* BaSr2Si9Sn3O27 (Cc, #9), for T = 300 K: ML-r2SCAN isotope-pure lattice thermal conductivity (LTC) 1.92 W/m·K
* amorphous Co0.83Sc0.17: ML-r2SCAN (remark: a learned potential made the glass; the modulus is about 15% above a fully relaxed glass's) Young modulus 126 GPa